Estimated by a model fitted to DFT

With estimated HSE06, we obtain for the nearest-neighbour configuration of substitutional Hf on the Zn site and a single Cl atom replacing S in zinc-blende ZnS a binding energy at E_F = mid-gap of -1.02 eV.
Calculations on fluorine in place of one oxygen atom paired with tellurium at an oxygen site in baddeleyite-type HfO2 with surrogate HSE06 yield a binding energy (positive if they attract) (F_O(+1) + Te_O(0) → F_O–Te_O(+1)) of 0.46 eV.
Calculations on a complex of substitutional lanthanum on the cerium sublattice and a nitrogen interstitial in ceria (CeO2) in Fm-3m with surrogate HSE06 yield a binding energy (positive if they attract) (between neutral defects) of 2.09 eV.
Calculations on a single S atom replacing O with As at a site normally held by O as its nearest neighbour in α-quartz SiO2 with ML-predicted HSE06 yield a complex binding energy with E_F at the valence band's top of 0.82 eV.
Calculations on Ni on Cu's site next to interstitial K in cuprite Cu2O with surrogate HSE06 yield a neutral complex dissociation energy of 1.08 eV.
Calculations on the Ti_La-N_i complex in hexagonal La2O3 with ML-predicted HSE06 yield a neutral binding energy of 2.06 eV.
Calculations on a complex of the Ga vacancy and a Ga vacancy in wurtzite GaN with surrogate HSE06 yield a defect-pair binding energy for v_Ga(-2) + v_Ga(-1) → v_Ga–v_Ga(-3) of 0.09 eV.
With ML-HSE06, we obtain for Si on Al's site next to Si on Al's site in α-Al2O3 a pair binding energy for a Fermi level at mid-gap of -0.4 eV.
With ML-HSE, we obtain for Pd on C's site next to vanadium (V, which isn't a vacancy) on Si's site in 4H-SiC in P63mc a binding energy (Fermi level at the conduction band minimum, positive = bound) of 0.45 eV.
Calculations on a complex of one Al atom in place of a host Zr atom and Si substituting for Zr at nearest-neighbour separation in monoclinic ZrO2 with ML-HSE06 yield a pair binding energy at total charge -3 of 0.14 eV.
With ML-predicted HSE06, we obtain for the nearest-neighbour pair of Ge substituting for Al and the Cr interstitial in wurtzite AlN an association energy for Ge_Al(+1) + Cr_i(0) → Ge_Al–Cr_i(+1) of 0.37 eV.
Calculations on Sc on Mg's site next to interstitial O in rock-salt MgO with ML-estimated HSE06 yield a stabilization energy of the pair in Sc_Mg(+1) + O_i(0) → Sc_Mg–O_i(+1) of 0.02 eV.
With ML-predicted HSE06, we obtain for the F_Se-O_i complex in zinc-blende ZnSe in F-43m an equilibrium binding energy at the conduction band's bottom of 0.81 eV.
Calculations on a complex of an interstitial H atom and a single Na interstitial at nearest-neighbour separation in diamond with ML-HSE06 yield a binding energy (positive if they attract) (H_i(0) + Na_i(+1) → H_i–Na_i(+1)) of 0.48 eV.
With ML-predicted HSE06, we obtain for the nearest-neighbour configuration of Sb at a site normally held by In and one Ag atom in place of a host In atom in zinc-blende InP in F-43m a binding energy (positive if they attract) (Ag_In(-2) + Sb_In(+2) → Ag_In–Sb_In(0)) of 1.16 eV.
With ML-predicted HSE06, we obtain for a nearest-neighbor pair of Zn on the Zr site and a N atom occupying an O site in HfZrO4 in Pc (an ordered alloy) a E_B (neutral) of 3.1 eV.
With ML-estimated HSE06, we obtain for the Li_B-Y_B pair in bulk hexagonal BN an energy gain upon Li_B(-1) + Y_B(0) → Li_B–Y_B(-1) of 1.65 eV.
Calculations on substitutional Ti on the Sc site as a nearest neighbour of a single Re atom replacing Sc in bixbyite Sc2O3 with ML-HSE06 yield a binding energy of the -2 complex of 0.28 eV.
With estimated HSE06, we obtain for N on Si's site next to interstitial Na in silicon an energy gain upon N_Si(0) + Na_i(+1) → N_Si–Na_i(+1) of 0.31 eV.
Calculations on a nearest-neighbor pair of substitutional Mn on the Ga sublattice and Ga at an As site in zinc-blende GaAs with ML-predicted HSE06 yield a binding energy of the pair in charge state -1 of 0.93 eV.
With surrogate HSE06, we obtain for a complex of Si substituting for Hf and substitutional Sc on the Hf site at nearest-neighbour separation in hafnon (HfSiO4) a complex binding energy for total charge -2 of -0.11 eV.